At the ML-r2SCAN level, hexagonal Ti2NbHgB4 in P-6m2 shows a bulk modulus of 197 GPa.
According to ML-HSE06, Sb on Se's site in HgZn3Se4 in I-42m (remark: further charges may be stable) has a transition level above valence band (0/-1) of 0.71 eV.
According to ML-r2SCAN, tetragonal MgCdGa4S8 in P-4 has a shear modulus of 23.6 GPa.
At the ML-r2SCAN+rVV10 level, cubic ordered Hg0.75Zn0.25Se in P-43m shows a bulk modulus of 56 GPa.
According to ML-r2SCAN and r2SCAN+rVV10, monoclinic MnAl4Cd3As2Se7 in Pc has an electronic permittivity of 6.33.
According to ML-HSE06 + spin-orbit coupling, the Ge0.28125Si0.71875–Si0.875Ge0.03125Sn0.09375 heterointerface on a (001) Si substrate (remark: this method failed a lab check) has an electron barrier from the first layer into the second of -0.12 eV.
At the ML-r2SCAN+rVV10 level, amorphous silicon-phosphorus-hydrogen (33 at.% Si, 47 at.% P and 20 at.% H, density 2.141 g/cm³) (remark: a learned potential made the glass) shows a formation energy of 0.09 eV/atom.
According to ML-r2SCAN with HSE06 band edges, scandium at the lutetium position in monoclinic Lu2SiO5 in C2/c (remark: further charges may be stable) has a transition level above valence band (+1/0) of 0.84 eV.